Estimates for ideal, clean interfaces

Pm-3m Ba3SnO(110) on I41md TaP(103) | estimated r2SCAN+rVV10 | work of separation: 1.15 J/m²